ZrTiCSb (P-3m1, #164) / ML-DFT (r2SCAN) / shear modulus G 52 GPa
film of Tl(0001) on BaO-terminated cubic perovskite-structured BaTiO3(001) / ML-r2SCAN+rVV10 (remark: this method failed a lab check) / W_sep 0.43 J/m^2
Tm3O4(001) (I4/mmm, #139) / ML-r2SCAN+rVV10 / surface energy γ 1.22 J/m^2
beryllium telluride (F-43m, #216), F replacing Te (FTe) / ML-r2SCAN with HSE06 band edges (remark: further charges may be stable) / transition level ε(+/0) measured from the VBM 1.81 eV
Nb6MnIr5 (Cmmm) / ML-DFT (r2SCAN) / plasma energy 5.22 eV
gallium selenide (P63/mmc, #194), S interstitial (S_i), at the chemical potential limit most favorable to the defect / ML-r2SCAN+rVV10 with HSE06 band edges (remark: further charges may be stable) / defect formation energy E^f for a mid-gap Fermi level 1.75 eV
lanthanum scandate (Pnma, #62), Mg replacing La (MgLa) / ML-DD-RSH-CAM (remark: further charges may be stable) / transition level ε(0/-) measured from the VBM 1.53 eV
SrZrxTi1−xO3 (x = 0.25)/LaAlxSc1−xO3 (x = 0.5) heterostructure on a (001) SrZr0.75Ti0.25O3 substrate / an ML model of a dielectric-dependent hybrid+SOC (remark: this method failed a lab check) / ΔEc (LaAl0.5Sc0.5O3 relative to SrZr0.25Ti0.75O3) 2.49 eV